Machine-learning estimates, not calculations

Task: estimate the ML-predicted r²SCAN+rVV10 result for Fm-3m Pb(100) deposited on R-3m Pt3Te4(0001).
Answer: work of separation 0.7 J/m²

Q: What does ML-predicted r²SCAN+rVV10 give for P6/mmm YB2(10-11) deposited on P41212 Ti5Si4(001)?
A: The work of separation is 3.7 J/m².